compound & symmetry & system & functional & surface energy [J/m^2] \\
\hline
GdI2Br & C2/m & (111) surface & ML-r2SCAN+rVV10 & 0.14 \\
NbV12Si3 & Pmmm & (103) surface & ML-r2SCAN & 2.66 \\
YbAcS3 & Cmcm & (310) surface & ML-r2SCAN & 0.68 \\
ZnTc31 & Fm-3m & (110) surface & ML-r2SCAN & 2.86 \\
ordered Si0.125Ge0.875O2 & Immm & (110) surface & ML-r2SCAN & 1.21 \\
W18Pd2Mo3CuNb3 & P-1 & (001) surface & ML-r2SCAN & 2.19 \\
Cd2Ta5C3 & R-3m & (01-12) surface & ML-r2SCAN & 2.08 \\
Ga2Nb & P6/mmm & (10-12) surface & ML-r2SCAN & 1.24 \\
AlMnCaO4 & Pnma & (101) surface & ML-r2SCAN & 1.31 \\
Mg4Nb3In8Rh15 & P3m1 & (11-20) surface & ML-r2SCAN & 1.62 \\
SnSrLi2IBrCl4 & P-1 & (10-1) surface & ML-r2SCAN+rVV10 & 0.23 \\
Zn6Mg5 & Cmmm & (012) surface & ML-r2SCAN & 0.85 \\